Machine-learning estimates, not calculations

Calculations on C2/m Nb₆C₅(021) with a P6/mmm ScB₂(0001) overlayer with surrogate r2SCAN+rVV10 yield an ideal work of separation of 4.2 J/m2.